This document contains no calculations or measurements, only machine-learned estimates of what each named method would give. Some random noise has been added.

For reference, the estimated HSE06 stepwise interstitial binding energy for one Au atom in an interstitial position bound to a vacant site bordered by one Mg in substitutional positions in Ge (Fd-3m) (remark: all defects neutral) is 3.2 eV.
Next is Cu substituting for Al paired with one H atom in place of a host As atom at nearest-neighbour distance in AlAs, where estimated HSE06 puts the pair binding energy (energy of the isolated neutral defects minus that of the neutral pair) at about 1.7 eV.
With exchange and correlation described by estimated HSE06, the pair binding strength (energy by which the neutral pair lies below its separate neutral constituents) for a defect pair in diamond with Ru on the C sublattice next to one Mo atom in an interstitial position is 3.7 eV.
Estimated binding energy (cost of moving the two defects far apart, all species neutral) for the nearest-neighbour configuration of La substituting for Zn and Pt at a site normally held by Zn in zinc-blende ZnTe (estimated HSE06): 1.2 eV.
If you need the pair binding strength (energy by which the neutral pair lies below its separate neutral constituents) for the H_i defect in the first coordination shell of a substitutional Se atom in silicon, estimated HSE06 gives 1.59 eV.
Here the neutral-state binding energy for the nearest-neighbour configuration of a single Zr atom replacing Mo and an extra Na atom between lattice sites in MoS2 (P63/mmc) is given by estimated HSE06 as about 1.47 eV.
Q: What is the estimated HSE06 defect-pair binding energy for a complex of the V_Ga defect and Cr substituting for Ga at nearest-neighbour separation in β-Ga2O3 (remark: all defects neutral)? A: about 2.9 eV.
Note that the estimated r2SCAN interface segregation energy (referenced to the dopant inside the semiconductor, negative if the best interface site attracts it) for a single As atom replacing Si in the interfacial region of V/SiGe(110) (remark: an idealized interface) is -1.2 eV.
The estimated r2SCAN prediction for the segregation energy of one N atom in an interstitial position at the interface of amorphous Hf0.5Zr0.5O1.45N0.36 on Si(001) (remark: an idealized interface; a learned potential made the glass) is -1.26 eV.
In the estimated HSE06 description of interstitial Ru in the first coordination shell of Al at an interstitial site in Si, the pair binding energy (neutral charge states, negative if unbound) is 1.1 eV.
